Output of a DFT surrogate for known or invented materials:

With ML-DFT-r2SCAN, we obtain for ThZrO4 (space group #13) an electronic permittivity of 4.59.